Please note that all values here are machine-learned estimates of the indicated method's results, not actual calculations or measurements. Some random noise has been added.

The short answer is that the estimated r2SCAN interface segregation energy (lowest-energy interface site minus semiconductor bulk site) for P occupying one Si site at the boundary between Si(110) and a film of Ti2Pd (remark: an idealized interface) is -1.5 eV.
The entry for As substituting for Ge at the interface of Ge(111) with an overlayer of Ir2Si (remark: an idealized interface) records the estimated r2SCAN dopant segregation energy as -1.1 eV.
Here the interface segregation energy (referenced to the dopant inside the semiconductor, negative if the best interface site attracts it) for the Cr interstitial at an interface site in the ScB12 (relaxed from COD 1511397)/Si(001) stack (remark: an idealized interface) is given by estimated r2SCAN as about -2.2 eV.
Density functional theory with estimated r2SCAN puts the minimum segregation energy (interface minus semiconductor interior, at the most favourable site) for the Sn-on-Si substitution at the plane of contact between Cr (bcc) and Si(001) (remark: an idealized interface) at -0.1 eV.
Property: segregation energy (final minus initial energy as the dopant leaves the semiconductor interior for the best interface site); system: an interface between BaSi6 (relaxed from COD 8103027) and Si(001) containing a single Sc interstitial (remark: an idealized interface); estimated r2SCAN value: -1.7 eV.
With exchange and correlation described by estimated r2SCAN, the bulk-to-interface transfer energy (dopant energy at the best interface site minus that in the semiconductor) for one Ti atom in an interstitial position at the interface between Ta and SiGe(110) (remark: an idealized interface) is about -2.57 eV.
For the segregation energy (best interface site versus semiconductor bulk, negative values favour pile-up) of a single Zr interstitial at the interface that Si(001) forms with Cu2As (remark: an idealized interface), estimated r2SCAN yields -1.9 eV.
Method: estimated r2SCAN; property: interfacial dopant segregation energy; structure: Al substituting for Ge where VSi2 meets Ge(111) (remark: an idealized interface); value: about -0.4 eV.
The short answer is that the estimated r2SCAN segregation energy per atom (most stable interface position minus a position inside the semiconductor) for a substitutional Sn atom at an interface site in the VPt3 (relaxed from COD 2311011)/SiGe(001) stack (remark: an idealized interface) is -0.36 eV.
For an extra N atom between lattice sites sitting between the Ni3Sb film and the Si(111) surface (remark: an idealized interface), the solute segregation energy (energy with the dopant at its preferred interface site less that with it in the semiconductor) at the estimated r2SCAN level of theory is -1.1 eV.
Evaluating the interfacial segregation energy (energy at the preferred interface site, taking the semiconductor interior as zero) for an extra Cr atom between lattice sites sitting between the La4Rh3 film and the Si(111) surface (remark: an idealized interface) with estimated r2SCAN gives -1.9 eV.
